Q: What does ML-r2SCAN+rVV10 give for Ba3Sr2Fe4Se11 [#2]?
A: The electron effective mass m* is 9.8 m₀.

Q: What does ML-r2SCAN+rVV10, without spin-orbit coupling, over all directions give for Sr2ZnTe3 [Cc]?
A: The electron effective mass m* is 0.42 m₀.

Task: estimate the ML-r2SCAN meta-GGA result for Ge(NbO4)(OH) [#146].
Answer: electron effective mass m* 2.01 m₀

Task: estimate the ML-r2SCAN+U result for Nb3Cr5Co3Sb2O26 [#15].
Answer: electron effective mass m* 7.8 m₀

Q: What does ML-r2SCAN meta-GGA give for Be2SnGeAs4 [#82]?
A: The electron effective mass m* is 0.34 m₀.

Task: estimate the ML-r2SCAN meta-GGA result for SrCaHfGeO6 [#216].
Answer: electron effective mass m* 0.49 m₀

Q: What does ML-r2SCAN meta-GGA give for Ag2PdCl2F2 [Cmce]?
A: The electron effective mass m* is 2.28 m₀.

Task: estimate the ML-r2SCAN+U+rVV10 result for TlMnInCl4 [#11].
Answer: electron effective mass m* 0.94 m₀

Q: What does ML-r2SCAN+U give for Sc3InGa2Cu6O12 [#29]?
A: The electron effective mass m* is 0.59 m₀.

Task: estimate the ML-r2SCAN+U+rVV10 result for VClF [#11].
Answer: electron effective mass m* 2.8 m₀

Task: estimate the ML-r2SCAN+rVV10 result for Sr2UNpS6 [#14].
Answer: electron effective mass m* 3.6 m₀

Q: What does ML-r2SCAN meta-GGA give for NaBe4P3 [#166]?
A: The electron effective mass m* is 0.41 m₀.

Q: What does ML-r2SCAN+U give for MnF3 [#2]?
A: The electron effective mass m* is 2.03 m₀.

Q: What does ML-r2SCAN+rVV10 give for C7H15BrS2Se [#4]?
A: The electron effective mass m* is 3.5 m₀.

Q: What does ML-r2SCAN meta-GGA give for Ca2As2S5 [#29]?
A: The electron effective mass m* is 0.51 m₀.

Q: What does ML-r2SCAN+rVV10 give for Pb2CdO2I2 [C2/m]?
A: The electron effective mass m* is 0.45 m₀.

Task: estimate the ML-r2SCAN+rVV10 result for Rb2SrMg4Br12 [#6].
Answer: electron effective mass m* 0.35 m₀

Task: estimate the ML-r2SCAN+rVV10 result for CdZnGeSe4 [#2].
Answer: electron effective mass m* 0.205 m₀

Q: What does ML-r2SCAN+rVV10 give for TmScTl2S4 [#44]?
A: The electron effective mass m* is 0.80 m₀.

Task: estimate the ML-r2SCAN meta-GGA result for Sr3WN4 [#31].
Answer: electron effective mass m* 0.93 m₀

Task: estimate the ML-r2SCAN+rVV10 result for C6H4N4O3Ni [P21/c].
Answer: electron effective mass m* 5.9 m₀

Q: What does ML-r2SCAN meta-GGA give for BiW2S4Cl2F [#7]?
A: The electron effective mass m* is 0.67 m₀.

Task: estimate the ML-r2SCAN meta-GGA result for Mg3B7O13F [#161].
Answer: electron effective mass m* 0.63 m₀

Task: estimate the ML-r2SCAN+rVV10 result for CaPO3F·2H2O [#2].
Answer: electron effective mass m* 0.54 m₀

Q: What does ML-r2SCAN+rVV10 give for C12H17AuFAsO [P21]?
A: The electron effective mass m* is 3.4 m₀.

Task: estimate the ML-r2SCAN+U result for Cu3Ni(OH)6Br2 [#166].
Answer: electron effective mass m* 16.3 m₀

Task: estimate the ML-r2SCAN meta-GGA result for Ba2Ga2Se5 [#15].
Answer: electron effective mass m* 0.53 m₀

Q: What does ML-r2SCAN+U give for RbNiF3 [#63]?
A: The electron effective mass m* is 13.0 m₀.

Task: estimate the ML-r2SCAN meta-GGA result for Tl2ZnB2O5 [P1].
Answer: electron effective mass m* 0.87 m₀

Q: What does ML-r2SCAN meta-GGA give for Ca7HfAs6 [#72]?
A: The electron effective mass m* is 1.06 m₀.

Task: estimate the ML-HSE06 with spin-orbit coupling where it matters result for Si3Ni2Sb2Au6Se14 [#2].
Answer: electron effective mass m* 1.18 m₀

Q: What does ML-r2SCAN meta-GGA give for LiGd2RuO6 [#14]?
A: The electron effective mass m* is 4.2 m₀.